About these data: all values are estimated by a machine-learned model of the named method and are neither calculated nor measured. Some random noise has been added.

For a complex of the Fe interstitial and substitutional W on the Ge site at nearest-neighbour separation in SiGe (remark: all defects neutral), we find the ML-predicted HSE06 pair binding energy to be 2.06 eV.
What does ML-predicted HSE06 give for the neutral complex binding energy of one F atom in place of a host O atom and an extra Mn atom between lattice sites side by side in hafnon, HfSiO4? -0.2 eV.
For a system consisting of Pd(111) bonded to sinoite-type Si2N2O(110) with C at 1/4 monolayer coverage in between (remark: this method failed its lab check), the ML-predicted r2SCAN+rVV10 interfacial work of separation is 2.0 J/m².
Using ML-predicted r2SCAN, we find that the segregation energy (final minus initial energy as the dopant leaves the semiconductor interior for the best interface site) for an interstitial Ta atom at the junction of Rh2Sb and Si(001) (remark: an idealized interface) is -2.46 eV.
In ML-predicted HSE06, the neutral complex binding energy associated with the nearest-neighbour pair of Mg occupying one Ga site and an extra Na atom between lattice sites in GaAs is 1.7 eV.
At the ML-predicted r2SCAN level, the relaxed work of separation (impurity left on the energetically preferred surface) for Ba(110) deposited over Cl at 1.38 monolayer coverage on TaN-ended Ta2N(10-11) (ε-Fe2N structure) (remark: not checked against measurements) is 0.64 J/m².
[ML-predicted HSE06] The defect binding energy (pair and separate parts all uncharged, positive means bound) for the first-neighbour pair formed by one Mo atom in an interstitial position and the Sc interstitial in InGaAs2 (P-4m2) is 1.09 eV.
Going by ML-predicted r2SCAN, the segregation energy (energy change on moving the dopant from inside the semiconductor to its most stable interface site) for the Be-on-Si substitution at the buried interface of Nb-covered Si(001) (remark: an idealized interface) should be -2.38 eV.
